# Properties predicted by machine learning for known or invented materials (not simulated directly)

1. MgSe (space group P63mc), interstitial Se, in the growth that favours it most: ML-r2SCAN with HSE06 band edges (remark: further charges may be stable) defect formation energy at mid-gap 1.49 eV
2. In2Ti2O7 (space group C2/m), N on O's site: an ML model of the study of a defect (r2SCAN, against HSE06's band edges) (remark: further charges may be stable) ΔEf of the defect at midgap under optimal growth conditions for its formation 2.64 eV
3. SeTeZn2 (space group P-4m2), vacant Te site, in the growth that favours it most: ML-r2SCAN+rVV10 with HSE06 band edges (remark: further charges may be stable) defect formation energy at mid-gap 2.14 eV
4. Bi9CaLi25 (space group P63/mcm), H interstitial defect: an ML model of the study of a defect (r2SCAN, against HSE06's band edges) (remark: further charges may be stable) ΔEf of the defect at midgap under optimal growth conditions for its formation 0.85 eV
5. Be2CoInTe4 (space group P-4b2), H interstitial defect: an ML model of the study of a defect (r2SCAN, against HSE06's band edges) (remark: further charges may be stable) ΔEf of the defect at midgap under optimal growth conditions for its formation 1.50 eV
6. AcLa2N3 (space group P212121), C on N's site, in the growth that favours it most: ML-r2SCAN with HSE06 band edges (remark: further charges may be stable) defect formation energy at mid-gap 1.77 eV
7. Ca2HfO6Ti (space group P4mm), antisite Hf on the Ca sublattice, in the growth that favours it most: ML-r2SCAN with HSE06 band edges (remark: further charges may be stable) defect formation energy at mid-gap -2.49 eV
8. Bi2Hf2PdRu (space group I-42d), Te substitutional on Bi, in the growth that favours it most: ML-r2SCAN with HSE06 band edges (remark: further charges may be stable) defect formation energy at mid-gap 0.59 eV
9. Na3Li3Ac2Fe2O12 (space group P63/mmc), Na vacancy, in the growth that favours it most: ML-r2SCAN with HSE06 band edges (remark: further charges may be stable) defect formation energy at mid-gap 1.18 eV
10. As2CdGeRb (space group P-1), Co interstitial defect: an ML model of the study of a defect (r2SCAN, against HSE06's band edges) (remark: further charges may be stable) ΔEf of the defect at midgap under optimal growth conditions for its formation 1.84 eV
11. FFrHO3P (space group P-1), Ga substitutional on H, in the growth that favours it most: ML-r2SCAN+rVV10 with HSE06 band edges (remark: further charges may be stable) defect formation energy at mid-gap 1.75 eV
12. BaO4Sn3 (space group P-62c), Pt interstitial defect: an ML model of the study of a defect (r2SCAN, against HSE06's band edges) (remark: further charges may be stable) ΔEf of the defect at midgap under optimal growth conditions for its formation 2.32 eV
13. AlAs2Ga (space group I-42d), Te substitutional on As, in the growth that favours it most: ML-r2SCAN with HSE06 band edges (remark: further charges may be stable) defect formation energy at mid-gap 0.62 eV
14. Bi2Ca4O16PSb3 (space group P-1), Zr substitutional on Ca, in the growth that favours it most: ML-r2SCAN with HSE06 band edges (remark: further charges may be stable) defect formation energy at mid-gap 1.40 eV
15. BiO4Sb (space group C2/c), Pb substitutional on Bi, in the growth that favours it most: ML-r2SCAN with HSE06 band edges (remark: further charges may be stable) defect formation energy at mid-gap 0.67 eV
16. CH10BN3 (space group I41/amd), Si substitutional on B, in the growth that favours it most: ML-r2SCAN with HSE06 band edges (remark: further charges may be stable) defect formation energy at mid-gap 2.12 eV
17. Ga4O8Si (space group C2/m), F interstitial defect: an ML model of the study of a defect (r2SCAN, against HSE06's band edges) (remark: further charges may be stable) ΔEf of the defect at midgap under optimal growth conditions for its formation 1.78 eV
18. velikite (Cu2HgS4Sn), H interstitial defect: an ML model of the study of a defect (r2SCAN, against HSE06's band edges) (remark: further charges may be stable) ΔEf of the defect at midgap under optimal growth conditions for its formation 1.14 eV
19. post-aragonite BaCO3, Li interstitial defect, in the growth that favours it most: ML-r2SCAN with HSE06 band edges (remark: further charges may be stable) defect formation energy at mid-gap 1.42 eV
20. arsenopyrite (AsFeS), N substitutional on S, in the growth that favours it most: ML-r2SCAN with HSE06 band edges (remark: further charges may be stable) defect formation energy at mid-gap 2.75 eV
21. Cu2InGaTe4 (space group I-4), In on Ga's site, in the growth that favours it most: ML-r2SCAN+rVV10 with HSE06 band edges (remark: further charges may be stable) defect formation energy at mid-gap 0.03 eV
22. P2Te2O9 (space group Cc), H on O's site, in the growth that favours it most: ML-r2SCAN with HSE06 band edges (remark: further charges may be stable) defect formation energy at mid-gap 1.11 eV
23. O2Si (space group Cc), N substitutional on O, in the growth that favours it most: ML-r2SCAN with HSE06 band edges (remark: further charges may be stable) defect formation energy at mid-gap 2.60 eV
24. S53W26 (space group Cm), Ho substitutional on S, in the growth that favours it most: ML-r2SCAN+rVV10 with HSE06 band edges (remark: further charges may be stable) defect formation energy at mid-gap 3.97 eV
25. Ag2BeSnSe4 (space group I-4), Be vacancy, in the growth that favours it most: ML-r2SCAN with HSE06 band edges (remark: further charges may be stable) defect formation energy at mid-gap 0.89 eV
26. SSn (space group Cmcm), Mg interstitial defect: an ML model of the study of a defect (r2SCAN+rVV10, against HSE06's band edges) (remark: further charges may be stable) ΔEf of the defect at midgap under optimal growth conditions for its formation 1.84 eV
27. As4Ga4SZn (space group R3m), Ni substitutional on Zn, in the growth that favours it most: ML-r2SCAN with HSE06 band edges (remark: further charges may be stable) defect formation energy at mid-gap 0.56 eV
28. GdInO2 (space group R-3m), interstitial In, in the growth that favours it most: ML-r2SCAN with HSE06 band edges (remark: further charges may be stable) defect formation energy at mid-gap 1.98 eV
29. C6H5F (space group P63mc), Ge on C's site: an ML model of the study of a defect (r2SCAN+rVV10, against HSE06's band edges) (remark: further charges may be stable) ΔEf of the defect at midgap under optimal growth conditions for its formation 2.68 eV
30. Al5As3S3 (space group Pmm2), N on S's site, in the growth that favours it most: ML-r2SCAN with HSE06 band edges (remark: further charges may be stable) defect formation energy at mid-gap 1.77 eV
31. CaMg2N2 (space group P-3m1), H interstitial defect, in the growth that favours it most: ML-r2SCAN with HSE06 band edges (remark: further charges may be stable) defect formation energy at mid-gap 1.06 eV
32. YAl3C3 (space group P63/mmc), interstitial Al, in the growth that favours it most: ML-r2SCAN with HSE06 band edges (remark: further charges may be stable) defect formation energy at mid-gap 1.91 eV